The following values are all machine-learning estimates of the named functional's results, rather than calculations or measurements. Some random noise has been added.

For As on a host lattice site placed at the Na-on-Ge(111) interface (remark: an idealized interface), the best-site segregation energy (interface minus semiconductor interior) at the ML-estimated r2SCAN level of theory is -1.7 eV.
For an extra Cr atom between lattice sites at the interface that SiGe(110) forms with TaB2 (remark: an idealized interface), ML-estimated r2SCAN gives the bulk-to-interface segregation energy as -1.6 eV.
When an overlayer of Mo(110) on FeSi-type CoSi(110) with a sheet density of 1.4e15 S atoms per cm² at the buried interface (remark: not checked against measurements) is treated with ML-estimated r2SCAN, the relaxed work of separation is 1.4 J/m2.
For reference, the ML-estimated HSE06 neutral-pair binding energy (positive when the pair is more stable than its separate neutral parts) for the nearest-neighbour configuration of Te occupying one O site and a single W atom replacing Si in orthorhombic Si2N2O is about 1.6 eV.
In the case of interstitial vanadium and Ru at an interstitial site in adjacent positions in the HfSiO4 (I41/amd) lattice, the defect binding energy (pair and separate parts all uncharged, positive means bound) from ML-estimated HSE06 is 1.2 eV.
If ML-estimated r2SCAN+rVV10 is used for Ir(001)/IrO2(110) (rutile structure) with 0.55 ML of N between film and substrate (remark: this method has passed no lab check, and failed one on pairs that react), the resulting relaxed work of adhesion is 1.1 J/m².
Within ML-estimated r2SCAN, the relaxed interfacial work of separation for the Ag(111)/YF3(001) (β-YF3 structure) interface after the addition of B impurities at 1.1e15 cm⁻² (remark: not checked against measurements) comes to 0.29 J/m².
The interfacial work of separation obtained with ML-estimated r2SCAN+rVV10 for the Nb(110)/YB-ended aluminium diboride-type YB2(11-21) interface with 11.5 N atoms per square nanometre (remark: this method has passed no lab check, and failed one on pairs that react) is 2.8 J/m2.
